Surrogate-model predictions

α-quartz SiO2, Cr at an interstitial site adjacent to interstitial Cu; ML-predicted HSE06; energy released by the reaction Cr_i(+2) + Cu_i(+1) → Cr_i–Cu_i(+3): -1.53 eV
alpha-Al2O3 (R-3c), As_Al-Cl_O pair; surrogate HSE06; pair binding energy at total charge +3: -0.55 eV
MgO (Fm-3m), substitutional Li on the Mg site adjacent to As on the O sublattice; surrogate HSE06; binding energy (positive if they attract) (As_O(-1) + Li_Mg(-1) → As_O–Li_Mg(-2)): -0.24 eV
rutile SnO2, Mg atom occupying a Sn site paired with a Li_i interstitial; ML-HSE06; fixed-charge binding energy (q = 0): 0.92 eV